B$_{11}$O$_{15}$N (#1)
functional: ML-r2SCAN meta-GGA
static dielectric constant: 3.69

NiCo(PO4)2 (P21/m)
functional: ML-r²SCAN+U and HSE06
static dielectric constant: 11.5

Na12Li6SnPb2O15 (I4mm)
functional: ML-r²SCAN and HSE06
static dielectric constant: 10.5

Cs$_3$SrFe$_2$(PO$_4$)$_3$ (#15)
functional: ML-r²SCAN+U, with HSE06's ε∞
static dielectric constant: 8.9

KPrP$_4$O$_{12}$ (#54)
functional: ML-r2SCAN meta-GGA
static dielectric constant: 6.6

La$_3$Sb$_3$Se$_4$S$_8$ (#5)
functional: ML-r2SCAN meta-GGA
static dielectric constant: 25.2

loellingite iron diarsenide
functional: ML-r2SCAN meta-GGA
static dielectric constant: 34.8

SrHgCd$_2$F$_8$ (#47)
functional: ML-r²SCAN+U and HSE06
static dielectric constant: 9.0